Estimated by a model fitted to DFT

Sc-site C with an adjacent Sc vacancy in the -2 charge state in Sc2O3 in Ia-3 (bixbyite) was studied in ML-HSE06, where its kinetic barrier to long-range diffusion equals 2.54 eV.
Within estimated HSE06, substitutional Se on the O sublattice diffusing with a O vacancy carrying total charge 0 in Al2O3 (θ-phase) is found to have a migration barrier of 4.49 eV.
Within ML-predicted r2SCAN, the 0 state of Be on interstitial sites in 4H-SiC is found to have an energy barrier for diffusion (excluding formation) of 1.76 eV.
Migration of interstitial Ar in GaSb in F-43m (zinc-blende, charge 0) was studied in ML-estimated r2SCAN, where its migration enthalpy equals 0.98 eV.
Within ML-predicted HSE06, interstitial Si in the +4 charge state in YOF (rhombohedral) is found to have a rate-limiting migration barrier of 2.04 eV.
Within estimated r2SCAN, the Fe interstitial with charge +1 in AlN (wurtzite) is found to have a kinetic barrier to long-range diffusion of 1.27 eV.
Within ML-r2SCAN, Sb on interstitial sites [+3] in GeO2 (rutile) is found to have a long-range migration barrier of 1.76 eV.
Within ML-estimated HSE06, the La_B–V_B complex, q = +3 in BAs in F-43m (zinc-blende) is found to have a hopping barrier for long-range diffusion of 4.04 eV.